# Machine-learning estimates for known or invented materials (not first-principles results)

Calculations on Ca15Pd5O24 (#155) with ML-HSE06 hybrid DFT yield an estimated Eg of 2.90 eV. Calculations on Zn5O4Se (#36) with ML-HSE06 hybrid DFT yield an estimated Eg of 2.08 eV. Calculations on Sr2Ag2AsP (#187) with ML-G0W0 with spin-orbit coupling yield an estimated Eg of 0.64 eV. With an ML model of an optimally tuned hybrid with spin-orbit coupling, we obtain for Zn2GeTe4 (#121) an estimated Eg of 1.29 eV. Calculations on LiAlGeSiN4 (#82) with ML-HSE06 hybrid DFT yield an estimated Eg of 4.82 eV. Calculations on C4H6F4O2 (P21/c) with ML-HSE06 hybrid DFT yield an estimated Eg of 8.22 eV. With ML-DD-r2SCANH with spin-orbit coupling, we obtain for SrAlF4 (#62) an estimated Eg of 6.33 eV. Calculations on ZnPdO3 (R3c) with ML-HSE06 hybrid DFT yield an estimated Eg of 1.84 eV.